Predictions of a model fitted to DFT for materials that may not exist (not first-principles results)

[ML-r²SCAN+rVV10] ZnCoO2 [P21/m], (001)-oriented surface: ionization potential = 4.26 eV
[ML-r²SCAN+rVV10] LaPO4 [P2/c], (100)-oriented surface: ionization potential = 6.90 eV
[ML-r²SCAN+rVV10] Cd3ZnTl4I3Br9 [Pnma], (001)-oriented surface: ionization potential = 6.37 eV
[ML-r²SCAN+rVV10] InCdP2S [R3m], (11-20)-oriented surface: ionization potential = 5.34 eV
[ML-DFT (r2SCAN)] Ga2Mg2Te5 [P-3m1], (10-10)-oriented surface: ionization potential = 5.15 eV
[ML-r²SCAN+rVV10] Mg2TeS [P-4m2], (001)-oriented surface: ionization potential = 6.15 eV
[ML-DFT (r2SCAN)] FeAgO3 [Cmcm], (131)-oriented surface: ionization potential = 5.97 eV
[ML-DFT (r2SCAN)] Sn3GeO6 [R3], (0001) surface: ionization potential = 5.47 eV
[ML-r²SCAN+rVV10] VI2 [P-3m1], (0001)-oriented surface: ionization potential = 5.41 eV
[ML-DFT (r2SCAN)] MgRb2Br2Cl2 [I4/mmm], (103)-oriented surface: ionization potential = 6.33 eV
[ML-DFT (r2SCAN)] SrSiAs3 [Pna21], (110) surface: ionization potential = 4.11 eV
[ML-r²SCAN+rVV10] Be4ZnO5 [I-4], (120)-oriented surface: ionization potential = 6.72 eV